Approximate values from a learned model for real and hypothetical materials.

Calculations on P incorporated on the Si sublattice in SiS2 [P21/c, #14] with ML-r2SCAN+rVV10 with HSE06 band edges (remark: further charges may be stable) yield a (+/0) thermodynamic transition level above the valence band edge of 2.49 eV.
Calculations on Br incorporated on the O sublattice in V2O5 [Cmcm, #63] with ML-r2SCAN+rVV10 with HSE06 band edges (remark: further charges may be stable) yield a (+/0) thermodynamic transition level above the valence band edge of 2.72 eV.
With ML-r2SCAN with HSE06 band edges, we obtain for N incorporated on the O sublattice in BaPdTeO6 [P312, #149] (remark: further charges may be stable) a (+/0) thermodynamic transition level above the valence band edge of 0.34 eV.
With ML-HSE, we obtain for F incorporated on the O sublattice in In6TeO12 [R-3, #148] (remark: further charges may be stable) a (+/0) thermodynamic transition level above the valence band edge of 2.91 eV.